Estimates, from a fitted model

Columns: ML-estimated Young's modulus [GPa]; ML-estimated bulk modulus K [GPa]
IrV2O7: 90 73
ZrNbTaRhCrC5: 347 266
V0.8Mo0.2Rh0.91 (Fm-3m, No. 225): 259 239
BiBMo: 153 106
MnSi2: 291 152
Tl0.92Sn0.08: 18.4 33.6
Ce0.8Y0.2O1.926: 213 194
MgAl2P6Se19: 24.4 19.5
TaVCr2O8 (P42/mnm, No. 136): 248 154
SnGa5: 52 58
PrBiO3: 101 87
Ir3C: 381 353
ErV (Im-3m, No. 229): 72 71
Ti0.94In0.06: 122 106
Y13Hg126: 32.3 47.2
ZnAlGaSe4: 68 47.7